Estimated by a model fitted to DFT

tetragonal Zr₃Ge(100)/cubic LiBr(100); ML-estimated r2SCAN+rVV10 (remark: this method failed a lab check: work of separation); interfacial work of separation 0.82 J m⁻²